# A fitted model's guesses for possibly hypothetical materials (not first-principles results)

Crystal  Symmetry  Functional  Result
S$_{6}$Sr$_{2}$Tl$_{2}$U  C2/m, #12  ML-r²SCAN and r²SCAN+rVV10  high-frequency relative permittivity 5.8
RuMo$_2$Se$_6$  P3m1  ML-DFT-HSE06  high-frequency relative permittivity 13
AgCdGaTe$_3$  Cm  ML-r²SCAN and r²SCAN+rVV10  high-frequency relative permittivity 10
KCu2Mg2V3O12  C2/c  ML-DFT-r2SCAN  high-frequency relative permittivity 4.1
Li3AlAgI3O11  P21  ML-DFT-PBEsol  high-frequency relative permittivity 3.8
lithium metavanadate (LiVO$_3$)  R$\bar{3}$  ML-DFT-r2SCAN  high-frequency relative permittivity 5.2
ZrVS$_3$  P2$_1$/m  ML-r²SCAN and PBEsol+U  high-frequency relative permittivity 15
MoBO₄  I4₁/amd  ML-DFT-HSE06  high-frequency relative permittivity 5.4
KLi$_2$AcSb$_2$  P$\bar{3}$m1  ML-DFT-HSE06  high-frequency relative permittivity 8
SrHf$_3$(BO$_3$)$_4$  P$\bar{4}$m2  ML-r²SCAN+U and HSE06  high-frequency relative permittivity 3.7
CaGdGaHfO$_6$  Aea2  ML-DFT-HSE06  high-frequency relative permittivity 3.9
SnBiSbTe$_4$  R$\bar{3}$m  ML-DFT-HSE06  high-frequency relative permittivity 30
Y$_3$LuMo$_2$O$_{12}$  P321  ML-r²SCAN and HSE06  high-frequency relative permittivity 4.4
Ca3TiO5  Pnma  ML-DFT-r2SCAN  r2SCAN electronic dielectric constant 3.6
HgHfF6  R-3  ML-DFT-HSE06  high-frequency relative permittivity 2.3
LiCd$_2$(SeO$_3$)$_2$(OH)  P2$_1$/c  ML-DFT-HSE06  high-frequency relative permittivity 3.1
Ba$_3$RaSn$_4$O$_{12}$  Pmmm  ML-DFT-r2SCAN  high-frequency relative permittivity 4.4
Rb$_2$Y$_2$SnS$_6$  C2/m  ML-DFT-HSE06  high-frequency relative permittivity 4.5
K2PbIn2O6  C2/m  ML-DFT-r2SCAN  r2SCAN electronic dielectric constant 3.6
Os$_2$ZnSn$_3$  C2  ML-DFT-r2SCAN  r2SCAN electronic dielectric constant 24
Sm2SiSn7Au14O24  P41  ML-DFT-r2SCAN  high-frequency relative permittivity 6.6
AgSrBiO$_3$  P2$_1$3  ML-DFT-r2SCAN  r2SCAN electronic dielectric constant 4.2
CoSn3F3  Pm-3m  ML-DFT-HSE06  high-frequency relative permittivity 8.0
La$_9$Pu$_2$Fe$_3$Sb$_8$O$_{42}$  Cmc2$_1$  ML-r²SCAN+U and HSE06  high-frequency relative permittivity 4.1
barium dititanate (BaTi$_2$O$_5$)  C2  ML-DFT-HSE06  high-frequency relative permittivity 4.6
Bi$_3$InS$_6$  P6$_3$/mcm  ML-DFT-r2SCAN  r2SCAN electronic dielectric constant 10
F$_{9}$HIRb$_{3}$  C2, #5  ML-DFT-HSE06  high-frequency relative permittivity 2.0
ZnBe$_3$Te$_4$  P$\bar{4}$m2  ML-DFT-r2SCAN  r2SCAN electronic dielectric constant 7.0
Ag$_2$AlBSe$_4$  I$\bar{4}$  ML-DFT-r2SCAN  r2SCAN electronic dielectric constant 7.1
Al6O3N4  P31m  ML-DFT-r2SCAN  r2SCAN electronic dielectric constant 3.5
K2MoS4  Pnma  ML-DFT-r2SCAN  high-frequency relative permittivity 4.5
Sc$_6$Mn$_3$Fe$_2$RuO$_{18}$  P2$_1$/m  ML-DFT-r2SCAN  high-frequency relative permittivity 6.6